# A fitted model's guesses for real and hypothetical materials

ML-r²SCAN run on K3RbBaZn3F12 (space group Pm-3m) finished: vibrational contribution to the free energy at 200 K = 16.6 meV per atom
ML-r2SCAN+rVV10 run on PdSnS3 (space group Pnma) finished: vibrational contribution to the free energy at 200 K = 17.9 meV per atom
ML-r2SCAN+U run on Sr3AcSn2Ra8 (space group Amm2) finished: vibrational contribution to the free energy at 200 K = -46.0 meV per atom
ML-r²SCAN run on SrY4Si3O13 (space group P21/c) finished: vibrational contribution to the free energy at 200 K = 68.1 meV per atom